melt-quenched amorphous As0.49Bi0.35Zn0.16; ML-DFT-r2SCAN (remark: a learned potential made the glass); static dielectric constant 26.9
PtVSe5 (Cmcm), neutral Pt vacancy, Pt-rich; ML-r2SCAN+rVV10; defect formation energy 2.53 eV
vacancy-ordered double perovskite Cs2ZrCl6(111)/rhombohedral Bi2Se3(0001) heterojunction; ML-r2SCAN+rVV10 with HSE06 band edges; valence offset (film less substrate) -2.07 eV
Hf8C2Bi3 (P-4, #81), (101) facet; an ML model of the study of adsorption in HSE06+D4 (starting from r2SCAN's structures); adsorption energy of N by HSE06+D4 -3.24 eV
β-AlGaO3/β-(Al0.375Ga0.625)2O3 heterojunction, strained to β-Al0.25Ga1.75O3 (001); an ML model of a dielectric-dependent hybrid + spin-orbit coupling (remark: this method failed a lab check); electron barrier from the first layer into the second -0.28 eV
PdK2 (P-3m1, #164), Pd and K on each other's sites, charge: 0; ML-r2SCAN+rVV10; energy to exchange two nearby atoms 2.08 eV
β-(Al0.375Ga0.625)2O3/β-Al0.5In0.25Ga1.25O3 heterojunction, strained to β-Al1.5In0.25Ga0.25O3 (−201); an ML model of a dielectric-dependent hybrid + spin-orbit coupling (remark: this method failed a lab check); electron barrier from the first layer into the second -0.34 eV
melt-quenched amorphous hafnium germanium silicon oxynitride (Hf0.38Ge0.35Si0.27O0.545N0.97); ML-r2SCAN with HSE06's shift (remark: a learned potential made the glass; this method failed a lab check); estimated Tauc gap 3.50 eV
amorphous Al59As41 oxynitride with 26% N; ML-DFT-HSE06 (remark: a learned potential made the glass); estimated gap with tail states 3.78 eV
W3Sn (Pm-3n, #223), (210) facet; ML-DFT-r2SCAN; work function 4.48 eV
AgMoIn26P26 (R3m, #160), (11-20) facet; ML-r2SCAN+rVV10; ionization energy 5.14 eV
Ca3FeBiO6 (R-3c, #167); ML-DFT-r2SCAN (remark: without LO-TO splitting); top optical phonon 608 cm-1
hexagonal ZnO(10-10) covered by cubic LaS(100); ML-r2SCAN+rVV10 with HSE06 band edges (remark: this method failed a lab check); electron barrier -0.27 eV
InAlAs (6.25% In)/GaAs heterojunction, strained to AlAs (001); ML-HSE06 + spin-orbit coupling (remark: this method failed a lab check); hole barrier from the first layer into the second -0.53 eV
AlN(10-10) covered by Sb; ML-DFT-r2SCAN; interface energy 2.05 J/m²
CuZn(110) on LiCl(110); ML-r2SCAN+rVV10 (remark: this method failed a lab check); work of separation 0.42 J/m²